Learned estimates of DFT results.

hafnium vanadate [P63/mmc] by ML-HSE06 hybrid DFT => ion-clamped dielectric constant 3.34